Machine-learning estimates, not calculations

Q: What does estimated r²SCAN+rVV10 give for thallium iodide (001) covered by tetragonal yttrium disilicide (103) (remark: this method failed a lab check: work of separation)?
A: The work of separation is 0.42 J/m².

Task: estimate the estimated r²SCAN+rVV10 result for Ca4Sb2O(001) covered by cadmium telluride (110).
Answer: work of separation 0.37 J/m²

Task: estimate the estimated r²SCAN+rVV10 result for R-3m PtCoO2(0001) on R-3 MgTiO3(0001) (remark: this method failed a lab check: work of separation).
Answer: work of separation 2.57 J/m²

Task: estimate the estimated r²SCAN+rVV10 result for I4/m Ti4O5(001) on Fm-3m NdSe(100).
Answer: work of separation 1.47 J/m²

Q: What does estimated r²SCAN+rVV10 give for P21/m HfTe3(001) on F-43m CdSe(100) (remark: this method failed a lab check: work of separation)?
A: The work of separation is 0.32 J/m².

Task: estimate the estimated r²SCAN+rVV10 result for TiGa3(112) covered by MnIr(112).
Answer: work of separation 3.64 J/m²

Q: What does estimated r²SCAN+rVV10 give for molybdenum disilicide (110) covered by Ba3SnO(100)?
A: The work of separation is 1.72 J/m².

Task: estimate the estimated r²SCAN+rVV10 result for hexagonal gallium nitride (10-10) covered by thallium iodide (010).
Answer: work of separation 0.79 J/m²

Q: What does estimated r²SCAN+rVV10 give for I41md TaP(001) on Fm-3m RbF(100) (remark: this method failed a lab check: work of separation)?
A: The work of separation is 0.73 J/m².

Task: estimate the estimated r²SCAN+rVV10 result for CoSn(0001) covered by titanium diselenide (0001).
Answer: work of separation 1.31 J/m²

Task: estimate the estimated r²SCAN+rVV10 result for cubic zirconia(111) covered by 6H silicon carbide (0001)B.
Answer: work of separation 2.51 J/m²

Task: estimate the estimated r²SCAN+rVV10 result for ScRh3(100) covered by Ru7B3(10-10).
Answer: work of separation 4.46 J/m²

Task: estimate the estimated r²SCAN+rVV10 result for magnesium dititanate (001) covered by zirconium monosilicide (010) (remark: this method failed a lab check: work of separation).
Answer: work of separation 0.92 J/m²

Task: estimate the estimated r²SCAN+rVV10 result for PdHg(101) covered by copper(111).
Answer: work of separation 2.62 J/m²

Task: estimate the estimated r²SCAN+rVV10 result for Pm-3m SrHg(100) on Fd-3m YNi2(110).
Answer: work of separation 2.28 J/m²

Task: estimate the estimated r²SCAN+rVV10 result for gadolinium antimonide (100) covered by Ti2InN(0001).
Answer: work of separation 2.94 J/m²

Q: What does estimated r²SCAN+rVV10 give for Pm-3m TiIr3(111) on Fm-3m YH2(111)?
A: The work of separation is 2.98 J/m².

Q: What does estimated r²SCAN+rVV10 give for cesium auride (110) covered by NbIr(101) (remark: this method failed a lab check: work of separation)?
A: The work of separation is 1.37 J/m².

Q: What does estimated r²SCAN+rVV10 give for Fm-3m KI(100) on Cmc21 Rb2Se3(010)?
A: The work of separation is 0.24 J/m².

Q: What does estimated r²SCAN+rVV10 give for holmium(0001) covered by Ni3Ge(111)?
A: The work of separation is 3.5 J/m².

Task: estimate the estimated r²SCAN+rVV10 result for F-43m CuCl(110) on C2/m Gd3BiO3(20-1).
Answer: work of separation 1.6 J/m²

Q: What does estimated r²SCAN+rVV10 give for boron suboxide (0001) covered by LaMg3(111) (remark: this method failed a lab check: work of separation)?
A: The work of separation is 3.77 J/m².

Task: estimate the estimated r²SCAN+rVV10 result for pentatitanium trisilicide (0001) covered by A15 tungsten(111).
Answer: work of separation 5.42 J/m²

Q: What does estimated r²SCAN+rVV10 give for YZn(110) covered by Zr5Al3C(10-10)?
A: The work of separation is 2.55 J/m².

Task: estimate the estimated r²SCAN+rVV10 result for niobium diantimonide (20-1) covered by AuZn(110).
Answer: work of separation 1.37 J/m²

Q: What does estimated r²SCAN+rVV10 give for lead chlorofluoride (001) covered by platinum diphosphide (100)?
A: The work of separation is 0.74 J/m².

Q: What does estimated r²SCAN+rVV10 give for Im-3m Ta(111) on P-6m2 TaN(10-11)?
A: The work of separation is 4.98 J/m².

Q: What does estimated r²SCAN+rVV10 give for Pm-3m YAg(111) on R-3m TlBiTe2(0001) (remark: this method failed a lab check: work of separation)?
A: The work of separation is 1.86 J/m².

Task: estimate the estimated r²SCAN+rVV10 result for Ta4AlC3(0001) covered by chromium aluminum carbide (10-10).
Answer: work of separation 2.99 J/m²

Task: estimate the estimated r²SCAN+rVV10 result for barium hexafluorosilicate (11-20) covered by titanium carbide (100) (remark: this method failed a lab check: work of separation).
Answer: work of separation 0.4 J/m²

Task: estimate the estimated r²SCAN+rVV10 result for rubidium oxide (111) covered by platinum diselenide (0001) (remark: this method failed a lab check: work of separation).
Answer: work of separation 0.48 J/m²

Q: What does estimated r²SCAN+rVV10 give for rubidium germanium iodide (100) covered by dirhodium phosphide (100) (remark: this method failed a lab check: work of separation)?
A: The work of separation is 1.94 J/m².